C<sub>8</sub>H<sub>14</sub>N<sub>2</sub>O<sub>7</sub>S<sub>2</sub> (P2/c), point defect v<sub>H</sub><sup>0</sup>, H-rich / ML-r²SCAN / E<sub>f</sub>: 1.74 eV
C<sub>18</sub>H<sub>20</sub>O<sub>4</sub> (P-1), point defect v<sub>H</sub><sup>0</sup>, H-rich / ML-r²SCAN / E<sub>f</sub>: 1.83 eV
Al<sub>3</sub>Ga<sub>3</sub>Sb<sub>2</sub>Te<sub>6</sub> (P-1), point defect v<sub>Te</sub><sup>0</sup>, Te-rich / ML-r2SCAN+rVV10 / E<sub>f</sub>: 2.38 eV
Sc<sub>3</sub>MgPt<sub>2</sub> (Pmc2<sub>1</sub>), point defect v<sub>Pt</sub><sup>0</sup>, Pt-rich / ML-r²SCAN / E<sub>f</sub>: 3.54 eV